Predictions of a model fitted to DFT (not simulated directly):

[ML-r²SCAN] YMg4ScZn4Ni10 in P-4m2: logarithmic derivative of the magnetic moment with respect to volume = 4.79
[ML-r²SCAN] MgRuIr4Ga2 in P4/mmm: logarithmic derivative of the magnetic moment with respect to volume = 1.36
[ML-r²SCAN] PdFeAl9 in P6_3/mmc: logarithmic derivative of the magnetic moment with respect to volume = 5.61
[ML-r²SCAN] Al4NiB7Rh20 in P-4m2: logarithmic derivative of the magnetic moment with respect to volume = 1.59
[ML-r2SCAN+rVV10] SrNbCrCoNiO7 in P1: logarithmic derivative of the magnetic moment with respect to volume = 0.18
[ML-r²SCAN] Zr3TiFeNi in F-43m: logarithmic derivative of the magnetic moment with respect to volume = 3.67
[ML-r²SCAN] AcRu2Si2 in I4/mmm: logarithmic derivative of the magnetic moment with respect to volume = 1.65
[ML-r²SCAN] V6MoTc in Cmmm: logarithmic derivative of the magnetic moment with respect to volume = 11.19
[ML-r²SCAN] Sr6ReRu2N8 in C2: logarithmic derivative of the magnetic moment with respect to volume = 0.83
[ML-r2SCAN+U] Mg3Mo4(PO4)6 in P-1: logarithmic derivative of the magnetic moment with respect to volume = 0.11
[ML-r²SCAN] ZrV2Cu2Sn2Mo in Pmm2: logarithmic derivative of the magnetic moment with respect to volume = 4.02
[ML-r2SCAN+U+rVV10] MgMnF6 in C2/m: logarithmic derivative of the magnetic moment with respect to volume = 0.07